Estimated by a model fitted to DFT

ML-predicted r2SCAN run on ZrO2, Pd in interstitial configuration, q = +2, tetragonal finished: activation energy for migration = 2.19 eV
ML-HSE06 run on 3C-SiC, Li at an interstitial site paired with Cl at a site normally held by C at nearest-neighbour distance finished: binding energy in the neutral charge state = 0.38 eV
ML-HSE06 run on α-Al2O3, Ti_Al-Na_i pair (remark: shallow levels aren't counted) finished: transition level above valence band (+2/+1) = 3.59 eV
surrogate HSE06 run on α-quartz SiO2 (P3221), substitutional Y on the Si site and Zn on the Si sublattice on neighbouring sites finished: binding energy for Y_Si(-1) + Zn_Si(-1) → Y_Si–Zn_Si(-2) = 0.18 eV
ML-estimated HSE06 run on germanium, Zn substituting for Ge paired with one O atom in place of a host Ge atom at nearest-neighbour distance finished: energy gain upon O_Ge(+1) + Zn_Ge(-2) → O_Ge–Zn_Ge(-1) = 1.46 eV